Surrogate-model predictions

Compound & Space group & Case & Functional & Remark & Result \\
\hline
α-Al2O3 & - & Se occupying one O site directly beside the P-on-O substitution & surrogate HSE06 & shallow levels aren't counted & thermodynamic +4/+3 level above the valence band 0.88 eV \\
monoclinic HfO2 & P21/c & In_Hf-La_Hf complex & estimated HSE06 & shallow levels aren't counted & position of the +1/0 level above the VBM 0.35 eV \\
3C-SiC & - & O_Si-Ta_Si pair & surrogate HSE06 & shallow levels aren't counted & transition level above valence band (+3/+2) 0.13 eV \\
HfZrO4 & Pc & C on Zr's site next to Cu on Hf's site, an ordered alloy & surrogate HSE06 & shallow levels aren't counted & location of ε(-1/-2) above the valence band edge 1.93 eV \\
monoclinic ZrO2 & P21/c & single Be atom replacing Zr with the Co_i defect as its nearest neighbour & ML-predicted HSE06 & shallow levels aren't counted & transition level above valence band (-1/-2) 4.41 eV \\